Machine-learning estimates, not calculations

* MgO (space group Fm-3m), C on O's site next to interstitial Cl: estimated HSE (remark: shallow levels aren't counted) donor level (+/0) above E$_v$ 3.17 eV
* monoclinic HfO$_2$ (space group P2$_1$/c, no. 14), V$_{Hf}$-O$_{i}$: ML-HSE (remark: shallow levels aren't counted) transition level (2-/4-) above E$_v$ 2.47 eV
* 4H-SiC, Be$_{C}$-O$_{Si}$: ML-predicted HSE (remark: shallow levels aren't counted) donor level (+/0) above E$_v$ 0.47 eV
* cubic CaF$_2$, In$_{Ca}$-Si$_{F}$: surrogate HSE (remark: shallow levels aren't counted) transition level (4+/2+) above E$_v$ 3.74 eV
* cubic diamond (C), P$_{C}$-N$_{i}$: ML-HSE (remark: shallow levels aren't counted) donor level (+/0) above E$_v$ 1.53 eV
* α-Al$_2$O$_3$ (space group R-3c, no. 167), Cl$_{O}$-O$_{i}$: surrogate HSE (remark: shallow levels aren't counted) triple donor level (3+/2+) above E$_v$ 0.15 eV
* Si2N2O (space group Cmc21), Sb on Si's site next to interstitial Cr: ML-estimated HSE (remark: shallow levels aren't counted) double donor level (2+/+) above E$_v$ 2.22 eV
* m-ZrO$_2$, H$_{i}$-N$_{i}$: ML-estimated HSE (remark: shallow levels aren't counted) transition level (2+/0) above E$_v$ 2.13 eV
* AlN, Mn$_{Al}$-V$_{Al}$: ML-HSE (remark: shallow levels aren't counted) transition level (3-/4-) above E$_v$ 4.21 eV
* monoclinic Ga$_2$O$_3$, Na$_{Ga}$-Mn$_{i}$: ML-predicted HSE (remark: shallow levels aren't counted) double donor level (2+/+) above E$_v$ 0.78 eV
* Cu2O (space group Pn-3m), F on O's site next to Si on O's site: ML-estimated HSE (remark: shallow levels aren't counted) acceptor ionization energy (0/-) 0.97 eV
* Si, Pt$_{Si}$-Cl$_{i}$: ML-estimated HSE (remark: shallow levels aren't counted) donor level (+/0) above E$_v$ 0.58 eV
* bixbyite Y$_2$O$_3$, Cl$_{O}$-F$_{i}$: estimated HSE (remark: shallow levels aren't counted) acceptor ionization energy (0/-) 5.32 eV
* GaN, B$_{Ga}$-La$_{Ga}$: ML-estimated HSE (remark: shallow levels aren't counted) donor level (+/0) above E$_v$ 0.52 eV
* wurtzite BeO (space group P63mc), Zr on Be's site next to interstitial Fe: surrogate HSE (remark: shallow levels aren't counted) transition level (5+/4+) above E$_v$ 0.81 eV
* monoclinic InGaZnO$_4$ (space group P2/m, no. 10), Sc$_{Ga}$-Y$_{Ga}$, alloy in an ordered configuration: ML-estimated HSE (remark: shallow levels aren't counted) donor level (+/0) above E$_v$ 0.11 eV
* alpha-quartz SiO$_2$, pair made of a boron-for-silicon substitution and the vanadium interstitial: surrogate HSE (remark: shallow levels aren't counted) donor level (+/0) above E$_v$ 4.78 eV
* rhombohedral LaAlO3 (space group R-3c), Sc on Al's site next to Sn on Al's site: surrogate HSE (remark: shallow levels aren't counted) donor level (+/0) above E$_v$ 4.93 eV
* InP, pair made of an iron-for-indium substitution and the vanadium interstitial: ML-estimated HSE (remark: shallow levels aren't counted) double donor level (2+/+) above E$_v$ 0.57 eV
* ZnSe, Ga$_{Zn}$-Sn$_{Zn}$: estimated HSE (remark: shallow levels aren't counted) transition level (3+/+) above E$_v$ 1.23 eV
* bixbyite In$_2$O$_3$ (space group Ia-3, no. 206), W$_{In}$-C$_{i}$: ML-HSE (remark: shallow levels aren't counted) double donor level (2+/+) above E$_v$ 2.44 eV
* A-La$_2$O$_3$, C$_{La}$-Ti$_{La}$: ML-HSE (remark: shallow levels aren't counted) transition level (4+/3+) above E$_v$ 0.44 eV
* h-BN (space group P6$_3$/mmc, no. 194), Si$_{B}$-Ta$_{B}$: ML-estimated HSE (remark: shallow levels aren't counted) acceptor ionization energy (0/-) 3.99 eV
* CuAu-I ordered In$_{0.5}$Ga$_{0.5}$As (space group P-4m2, no. 115), Lu$_{In}$-V$_{Ga}$, alloy in an ordered configuration: estimated HSE (remark: shallow levels aren't counted) double acceptor level (-/2-) above E$_v$ 0.36 eV
* β-Si$_3$N$_4$, Na$_{i}$-O$_{i}$: surrogate HSE (remark: shallow levels aren't counted) transition level (+/-) above E$_v$ 1.73 eV
* monoclinic ordered Hf$_{0.5}$Zr$_{0.5}$O$_2$ (space group Pc, no. 7), As$_{O}$-Sc$_{Zr}$, alloy in an ordered configuration: ML-HSE (remark: shallow levels aren't counted) transition level (4+/2+) above E$_v$ 2.01 eV
* zinc-blende GaSb (space group F-43m), vacancy of Sb next to interstitial Mn: ML-predicted HSE (remark: shallow levels aren't counted) double donor level (2+/+) above E$_v$ 0.04 eV
* tetragonal SrTiO$_3$, Fe$_{Sr}$-Si$_{Sr}$: ML-estimated HSE (remark: shallow levels aren't counted) acceptor ionization energy (0/-) 3.07 eV
* ZnTe, Ge$_{Zn}$-P$_{Zn}$: ML-estimated HSE (remark: shallow levels aren't counted) transition level (3+/+) above E$_v$ 0.5 eV
* rutile TiO$_2$ (space group P4$_2$/mnm, no. 136), Br$_{O}$-Ga$_{Ti}$: ML-predicted HSE (remark: shallow levels aren't counted) transition level (2+/0) above E$_v$ 0.55 eV
* rutile SnO2 (space group P42/mnm), K on Sn's site next to interstitial Co: surrogate HSE (remark: shallow levels aren't counted) donor level (+/0) above E$_v$ 1 eV
* zircon (ZrSiO$_4$), Ag$_{Zr}$-Fe$_{Zr}$: surrogate HSE (remark: shallow levels aren't counted) double acceptor level (-/2-) above E$_v$ 1.53 eV